Task: estimate the ML-DD-RSH-CAM result for the Li$_\text{Hg}$ defect in HgS (P3$_{2}$21, no. 154) (remark: further charges may be stable).
Answer: acceptor level (−1/0) below E$_{c}$ 1.77 eV

Q: What does ML-r²SCAN shifted to the HSE06 gap give for CsK(BH$_{4}$)$_{2}$ (R$\bar{3}$m, no. 166)?
A: The E$_{onset}$ (direct absorption, α = 1/μm) is 7.24 eV.

Task: estimate the ML-DFT-r2SCAN result for a-Hf-Ti-Fe (41 at.% Ti and 15 at.% Fe, balance Hf) (remark: a learned potential made the glass).
Answer: average bond distance 2.960 Å

Task: estimate the ML-DFT-PBEsol result for CaMg$_{8}$Fe$_{21}$Sn$_{5}$ (P$\bar{3}$, no. 147).
Answer: V/N 14.8 A^3/atom